Surrogate-model predictions

NiAs-type RhTe (10-10) on cubic SrTiO3 (110) / estimated r2SCAN+rVV10 (remark: this method failed a lab check: work of separation) / ideal work of separation: 0.55 J m-2
monoclinic MoTe2 (001) on rhombohedral ScAlCO (01-12) / estimated r2SCAN+rVV10 (remark: this method failed a lab check: work of separation) / ideal work of separation: 0.52 J m-2
cubic YZn (111) on cubic NbO (100) / estimated r2SCAN+rVV10 / ideal work of separation: 3.01 J m-2
tetragonal V3B2 (100) on tetragonal Si3Ge (112) [diamond structure (110)] / estimated r2SCAN+rVV10 (remark: this method failed a lab check: work of separation) / ideal work of separation: 3.69 J m-2
Pm-3m TaIr3(111) on R-3m Sr3P2O8(0001) / estimated r2SCAN+rVV10 (remark: this method failed a lab check: work of separation) / ideal work of separation: 0.98 J m-2
B2 PrCd (110) on hexagonal Zn (10-10) / estimated r2SCAN+rVV10 / ideal work of separation: 1.89 J m-2
monoclinic Pt5Se4 (001) on monoclinic Sc2Si2O7 (010) / estimated r2SCAN+rVV10 (remark: this method failed a lab check: work of separation) / ideal work of separation: 0.65 J m-2
cubic ScS (100) on monoclinic NbSe3 (001) / estimated r2SCAN+rVV10 / ideal work of separation: 1.15 J m-2
CsCl-type VTc (110) on MAX-phase Zr2InN (10-10) / estimated r2SCAN+rVV10 / ideal work of separation: 2.25 J m-2
tetragonal KAgO (110) on monoclinic Te2O5 (001) / estimated r2SCAN+rVV10 / ideal work of separation: 0.44 J m-2
tetragonal NbP (001) on orthorhombic SrZnO2 (001) / estimated r2SCAN+rVV10 (remark: this method failed a lab check: work of separation) / ideal work of separation: 2.32 J m-2
cubic TiN (100) on orthorhombic AlO2H (100) / estimated r2SCAN+rVV10 (remark: this method failed a lab check: work of separation) / ideal work of separation: 0.47 J m-2
Cmcm ScGe(111) on R-3m Ca2PI(10-14) / estimated r2SCAN+rVV10 (remark: this method failed a lab check: work of separation) / ideal work of separation: 0.89 J m-2
I4/m Ti4O5(100) on I-4 BPO4(100) / estimated r2SCAN+rVV10 (remark: this method failed a lab check: work of separation) / ideal work of separation: 1.76 J m-2
Pm-3n V3Sn(100) on P63/mmc Ti3Al(0001) / estimated r2SCAN+rVV10 / ideal work of separation: 3.76 J m-2
Fm-3m K2S(110) on Fm-3m PbS(110) / estimated r2SCAN+rVV10 / ideal work of separation: 0.57 J m-2
film of La (111) on Ga-terminated Ti2GaC (0001) (211 MAX type) / estimated r2SCAN+rVV10 (remark: this method has passed no lab check, and failed one on pairs that react) / ideal work of separation: 2.72 J m-2
hexagonal VB2 (10-12) on cubic FeSi (100) / estimated r2SCAN+rVV10 (remark: this method failed a lab check: work of separation) / ideal work of separation: 4.49 J m-2
cubic Mo3Si (110) on cubic perovskite KMgH3 (110) / estimated r2SCAN+rVV10 (remark: this method failed a lab check: work of separation) / ideal work of separation: 1.83 J m-2
film of Y (0001) on La-terminated La2SiO5 (010) (X1 oxyorthosilicate type) / estimated r2SCAN+rVV10 (remark: this method failed a lab check: a work of adhesion's change between two substrates) / ideal work of separation: 1.44 J m-2
cubic BaSnO3 (100) on cubic Li2S (111) / estimated r2SCAN+rVV10 / ideal work of separation: 1.21 J m-2
body-centered cubic Ta (110) on cubic TbHg (100) / estimated r2SCAN+rVV10 / ideal work of separation: 3.1 J m-2
B2 TbZn (111) on t-HfO2 (001) / estimated r2SCAN+rVV10 (remark: this method failed a lab check: work of separation) / ideal work of separation: 1.84 J m-2
cubic AuZn (110) on MgCu2-type YNi2 (111) / estimated r2SCAN+rVV10 / ideal work of separation: 3.16 J m-2